Task: estimate the ML-r2SCAN with HSE06 band edges result for a Pt₂Si/β-Ga₂O₃(010) Schottky contact (remark: this method failed a lab check).
Answer: E_c − E_F at the interface 0.55 eV

Task: estimate the ML-hybrid DFT (HSE06) result for Al1 Fe8 Ge3 Rh6 Y3 (P4mm).
Answer: estimated bandgap energy 0.00 eV

Task: estimate the ML-DFT (r2SCAN) result for non-crystalline hafnium silicon zirconium tantalum oxide (Hf₀.₈₃Si₀.₀₈Zr₀.₀₆Ta₀.₀₃O₂.₀₁₅) (remark: a learned potential made the glass).
Answer: dielectric constant κ (static) 18.0

Task: estimate the ML-r2SCAN+rVV10 with HSE06 band edges result for F-43m BN(110) on Pm-3m SrZrO3(110).
Answer: valence band lineup (BN measured from SrZrO₃) 1.16 eV

Q: What does an ML model of a dielectric-dependent hybrid+SOC give for the YLuO₃/YInO₃ heterojunction (substrate: PbSnO₃(001)) (remark: this method failed a lab check)?
A: The conduction band lineup (YInO₃ measured from YLuO₃) is -1.88 eV.

Q: What does ML-r2SCAN+rVV10 give for the interface between Pd(111) and α-MoB-type MoB(112) (remark: this method failed a lab check)?
A: The ideal work of separation is 4.22 J/m².

Q: What does ML-r2SCAN+rVV10 with HSE06 band edges give for Se on As's site in BaSr2As2 (P-3m1) (remark: further charges may be stable)?
A: The charge-state transition level (0/+) referenced to the VBM is 1.97 eV.

Task: estimate the ML-r2SCAN+rVV10 with HSE06 band edges result for an O-on-Mo antisite defect in Ca6 Mo1 O8 (Fm3̄m) (optimal growth conditions for forming the defect) (remark: further charges may be stable).
Answer: formation energy for E_F in the middle of the band gap 3.97 eV